formula  symmetry  system  theory  remark  result
K3RbSn4O6  R3  -  ML-HSE  -  predicted band gap 2.0 eV
Mo₃Zr₂C₅  P6₃/mmc, no. 194  -  ML-r²SCAN  -  formation energy -0.5 eV/atom
RhCo₂Rb₂S₄  Fmmm, no. 69  T/K = 300  ML-r2SCAN+rVV10  -  isotopically pure lattice thermal conductivity 2.2 W/(m K)
CaMnO2  R-3m  -  ML-r2SCAN+U and HSE06  -  static dielectric constant 19
SnIn₂ZnP₄  I4̄2m, no. 121  nitrogen-on-tin substitution (N_Sn), Δμ at the growth limit of lowest defect ΔH_f  ML-r2SCAN with HSE06 band edges  further charges may be stable  formation energy with Fermi level in mid gap 3.2 eV
CaAg4In2  R-3m  (11-20) surface  ML-r²SCAN  -  work function 4.0 eV
GeSe₂O₆  Pa3̄, no. 205  chlorine-on-oxygen substitution (Cl_O)  ML-DD-RSH-CAM  further charges may be stable  transition level above valence band (0/-1) 5.4 eV
a-GeSiSbSe (atomic ratio Ge:Si:Sb:Se = 49:6:11:34)  -  -  an ML model of a learned potential  -  density 4.7 g/cm³
monolayer ZrNCl on ZrSiTe  -  -  ML-r2SCAN+rVV10  -  unrelaxed work of separation 0.2 J/m²
W₁₂Sc₂YSi  P2₁/m, no. 11  -  ML-r²SCAN  -  shear modulus 99 GPa
NiAs/InAlAs₂(001) contact  -  -  ML-r²SCAN  -  interface energy 0.9 J/m²
FeNbGe₂  P2₁/m, no. 11  (101̄) surface  ML-r²SCAN  -  surface energy 1.3 J/m2